Approximate values from a learned model for known or invented materials (not first-principles results)

| Crystal | Symmetry | Theory | r2SCAN band gap without spin-orbit coupling [eV] |
|---|---|---|---|
| Li3Au3P2S8 | Pm, no. 6 | ML-r²SCAN | 1.84 |
| Y3Ti3Cl2O9F | C2/m, no. 12 | ML-r²SCAN | 3.05 |
| Be3La2N4 | P-1, no. 2 | ML-r²SCAN | 1.48 |
| Cs2AcScTe4 | P2/m | ML-r²SCAN | 1.48 |
| ordered Ba1.5Sr0.5Ge | Ibam, no. 72 | ML-r²SCAN | 0.15 |
| Be(OH)2 | P2_12_12_1, no. 19 | ML-r²SCAN | 6.41 |
| RbAgB2I8 | P-3, no. 147 | ML-r²SCAN | 3.30 |
| Se16H8F8I4Te2 | P-1 | ML-r²SCAN | 1.65 |
| Sr2AcSbO6 | R-3, no. 148 | ML-r²SCAN | 4.32 |
| C10H10N4O3 | P4_2nm, no. 102 | ML-r²SCAN | 3.02 |
| GaPSe3 | C2/m, no. 12 | ML-r²SCAN | 0.75 |
| RbYP2Se7 | C2, no. 5 | ML-r²SCAN | 1.64 |
| PbSi15F64 | P-43m, no. 215 | ML-r²SCAN | 4.38 |
| triclinic RbNbO3 | - | ML-r²SCAN | 4.10 |
| C4H10F2N6O4Zn | P21/c | ML-r²SCAN | 5.13 |
| ordered K1.5Rb0.5HfSc2Te6 | C2/m, no. 12 | ML-r²SCAN | 0.76 |
| ZnSnSe2 | R-3m, no. 166 | ML-r²SCAN | 0.15 |
| CsSnHBr2 | P4/mmm, no. 123 | ML-r²SCAN | 0.61 |
| Sr2MoO4(TeO3) | P2_1, no. 4 | ML-r²SCAN | 3.92 |
| Ca3HfTi2N6 | C2/m, no. 12 | ML-r²SCAN | 0.54 |
| CaAcReN4 | P21/m | ML-r²SCAN | 2.57 |
| AmCdF5 | C2/c, no. 15 | ML-r²SCAN | 1.10 |
| RbMnBr2Cl | Cmcm, no. 63 | ML-r²SCAN | 3.93 |
| InHfPSe6 | P21/m | ML-r²SCAN | 0.75 |
| ordered ZnSe0.25Te0.75 | P-43m, no. 215 | ML-r²SCAN | 1.62 |
| CsYAtPb5Br13 | P312, no. 149 | ML-r²SCAN | 3.19 |
| C8H8Pd2N6O11Zn | P-1, no. 2 | ML-r²SCAN | 2.18 |
| NaNbSePo | P63mc | ML-r²SCAN | 0.63 |
| Si14H24Ag2F4O4S4 | P-1, no. 2 | ML-r²SCAN | 3.51 |
| ordered Na0.5K0.5SbO2 | C2, no. 5 | ML-r²SCAN | 2.33 |
| K16TiB2O14 | P21/c | ML-r²SCAN | 2.07 |
| Rb2Cd2TeO6 | C2/m | ML-r²SCAN | 2.27 |